Estimates for ideal, clean interfaces

At the ML-r²SCAN+rVV10 level, orthorhombic Y3Ge4(001)/hexagonal Ti(10-10) shows a work of interfacial separation of 3 J m-2.
According to ML-r²SCAN+rVV10, cubic HfN(100)/hexagonal SrAgP(10-14) (remark: this method failed a lab check: work of separation) has a work of interfacial separation of 1.23 J m-2.
According to ML-r²SCAN+rVV10, P63/mmc Zr(10-10) on P-6m2 InSe(0001) (remark: this method failed a lab check: work of separation) has a work of interfacial separation of 2.5 J m-2.
At the ML-r²SCAN+rVV10 level, cubic Mo3Ge(100)/orthorhombic V3B4(110) shows a work of interfacial separation of 4.17 J m-2.
According to ML-r²SCAN+rVV10, orthorhombic V6Si5(011)/hexagonal Co(10-10) has a work of interfacial separation of 4.19 J m-2.
At the ML-r²SCAN+rVV10 level, hexagonal Tc(0001)/rutile RuO2(101) shows a work of interfacial separation of 3.59 J m-2.
At the ML-r²SCAN+rVV10 level, cubic La(100)/hexagonal ZnS(10-10) [4H polytype] (remark: this method failed a lab check: work of separation) shows a work of interfacial separation of 2.07 J m-2.
At the ML-r²SCAN+rVV10 level, D03 Fe3Al(110)/orthorhombic SrRuO3(010) shows a work of interfacial separation of 3.98 J m-2.
According to ML-r²SCAN+rVV10, trirutile ZnSb2O6(100)/trigonal SiO2(01-11) has a work of interfacial separation of 1.78 J m-2.
According to ML-r²SCAN+rVV10, tetragonal SrGa4(103)/cubic NbO(100) has a work of interfacial separation of 2.45 J m-2.
At the ML-r²SCAN+rVV10 level, Pnma HfSi(001) on Fm-3m Al(100) shows a work of interfacial separation of 2.23 J m-2.
At the ML-r²SCAN+rVV10 level, Na(110) on ReB2(10−10) (rhenium diboride structure) (remark: this method has passed no lab check, and failed one on pairs that react) shows a work of separation (WoS) of 1.99 J m-2.
According to ML-r²SCAN+rVV10, bcc V(110)/tetragonal La2O2Te(103) (remark: this method failed a lab check: work of separation) has a work of interfacial separation of 1.85 J m-2.
According to ML-r²SCAN+rVV10, monoclinic TaS3(10-2)/tetragonal Ba2HfS4(001) (remark: this method failed a lab check: work of separation) has a work of interfacial separation of 0.3 J m-2.
According to ML-r²SCAN+rVV10, fcc Au(110)/cubic ScPt(111) has a work of interfacial separation of 3.44 J m-2.
At the ML-r²SCAN+rVV10 level, tetragonal ZrO2(101)/hexagonal SrIn2P2(0001) shows a work of interfacial separation of 0.99 J m-2.
At the ML-r²SCAN+rVV10 level, monoclinic Nb6C5(11-1)/tetragonal TiAl3(001) shows a work of interfacial separation of 3.53 J m-2.
According to ML-r²SCAN+rVV10, orthorhombic SrH2(100)/orthorhombic Cd2GeAs4(001) has a work of interfacial separation of 0.82 J m-2.
At the ML-r²SCAN+rVV10 level, a K(110) coating on IrO2(110) (remark: this method has passed no lab check, and failed one on pairs that react) shows a work of separation (WoS) of 1.7 J m-2.
At the ML-r²SCAN+rVV10 level, cubic Ir(100)/half-Heusler NbFeSb(110) (remark: this method failed a lab check: work of separation) shows a work of interfacial separation of 4.7 J m-2.
At the ML-r²SCAN+rVV10 level, hexagonal NbAu2(10-10)/hexagonal SrP(10-10) (remark: this method failed a lab check: work of separation) shows a work of interfacial separation of 2.44 J m-2.
At the ML-r²SCAN+rVV10 level, Pm-3m HfIr3(110) on Pnma Sb2S3(101) (remark: this method failed a lab check: work of separation) shows a work of interfacial separation of 2.76 J m-2.
At the ML-r²SCAN+rVV10 level, hexagonal Ta4AlC3(0001)/cubic CdTe(111)A (remark: this method failed a lab check: work of separation) shows a work of interfacial separation of 2.04 J m-2.
According to ML-r²SCAN+rVV10, a Ni(111) coating on CaO(110) (remark: this method failed a lab check: a work of adhesion's change between two substrates) has a work of separation (WoS) of 1.71 J m-2.